ML estimates for possibly hypothetical materials (not calculations)

We ran ML-r2SCAN+rVV10 on amorphous Nb20.6Al7.2Sr4.9O67.3 (remark: a learned potential made the glass) and found that its density is 4.27 g cm⁻³.
We ran ML-r2SCAN+rVV10 on amorphous Hf19.8Si8.3Sr7.9O64 (remark: a learned potential made the glass) and found that its density is 6.62 g cm⁻³.
When amorphous Hf29.1B5.1O65.8 is calculated with ML-r2SCAN+rVV10 (remark: a learned potential made the glass), the density is 8.68 g cm⁻³.
When amorphous Si27Al5.5Bi2.1O65.4 is calculated with ML-r2SCAN+rVV10 (remark: a learned potential made the glass), the density is 2.63 g cm⁻³.
We ran ML-r2SCAN+rVV10 on amorphous Bi16.9Nb14.2Hf2.7O66.2 (remark: a learned potential made the glass) and found that its density is 6.93 g cm⁻³.
When amorphous Ta68B32 oxide is calculated with ML-r2SCAN+rVV10 (remark: a learned potential made the glass), the density is 6.14 g cm⁻³.
When amorphous Mg36Al26Sr22Hf16 oxide is calculated with ML-r2SCAN+rVV10 (remark: a learned potential made the glass), the density is 4.65 g cm⁻³.
We ran ML-r2SCAN+rVV10 on amorphous Zr17Al11.9Mg9.6O61.5 (remark: a learned potential made the glass) and found that its density is 4.33 g cm⁻³.
When amorphous Zr25.3Si8O66.7 is calculated with ML-r2SCAN+rVV10 (remark: a learned potential made the glass), the density is 4.73 g cm⁻³.
When amorphous Al80B20 is calculated with ML-r²SCAN (remark: a learned potential made the glass), the density is 3.39 g cm⁻³.
We ran ML-r2SCAN+rVV10 on amorphous Zn52Sb39Ga9 oxide (remark: a learned potential made the glass) and found that its density is 5.86 g cm⁻³.
When amorphous CoCrSiB (atomic ratio Co:Cr:Si:B = 74:10:4:12) is calculated with ML-r²SCAN (remark: a learned potential made the glass), the density is 8.14 g cm⁻³.
We ran ML-r²SCAN on amorphous Fe82P14Si4 (remark: a learned potential made the glass) and found that its density is 7.16 g cm⁻³.
We ran ML-r2SCAN+rVV10 on amorphous N64Si36 oxynitride with 35% N (remark: a learned potential made the glass) and found that its density is 2.97 g cm⁻³.
When amorphous Ba25.7Hf18.6O41.2N14.5 is calculated with ML-r2SCAN+rVV10 (remark: a learned potential made the glass), the density is 6.76 g cm⁻³.
We ran ML-r2SCAN+rVV10 on amorphous Si37Zr4.6O8.8N49.6 (remark: a learned potential made the glass) and found that its density is 3.31 g cm⁻³.